Estimated by a model fitted to DFT

According to estimated r2SCAN+rVV10, Pmn21 Cu2ZnSiS4(010) on Pnma CuSbS2(001) has a work of separation of 0.82 J/m^2.